Crystal; Space group; System; Theory; Adsorption energy of N by RPBE [eV]
Ga3Ge2; C2/m, No. 12; (5 1 0) face; ML-RPBE; 0.71